# Neural-network predictions for possibly hypothetical materials (not simulated directly)

At the ML-DFT-r2SCAN level, a neutral lanthanum vacancy (V_La) in rhombohedral Al7Ag2YLa2 (space group #166) (La-rich) shows a formation energy of 3.2 eV. According to ML-DFT-r2SCAN, a neutral calcium vacancy (V_Ca) in monoclinic Al14Ca13 (space group #12) (Ca-rich) has a formation energy of 1.2 eV. At the ML-r2SCAN+U level, a neutral manganese vacancy (V_Mn) in monoclinic Mn2TiO4 (space group #14) (Mn-rich) shows a formation energy of 3.2 eV. According to ML-DFT-r2SCAN, a neutral niobium vacancy (V_Nb) in monoclinic NbAmMgCaO6 (space group #7) (Nb-rich) has a formation energy of 9.9 eV. At the ML-DFT-r2SCAN level, a neutral gallium vacancy (V_Ga) in orthorhombic Ga3Fe13 (space group #38) (Ga-rich) shows a formation energy of 1.9 eV. According to ML-DFT-r2SCAN, a neutral strontium vacancy (V_Sr) in monoclinic Au2Ag9Fe4ZrSr4 (space group #15) (Sr-rich) has a formation energy of 2.4 eV. At the ML-DFT-r2SCAN level, a neutral Ir vacancy in Zr2TlIr (space group P63/mmc) (Ir-rich) shows a formation energy of 3.2 eV. At the ML-DFT-r2SCAN level, a neutral Mg vacancy in MgNiIn (space group P-62m) (Mg-rich) shows a formation energy of 1.4 eV.